Estimated by a model fitted to DFT

ML-predicted r2SCAN+rVV10 predicts that P6/mmm FeSn(0001) on Pm-3m ScRh3(111) has a work of interfacial separation of 4.2 J m⁻².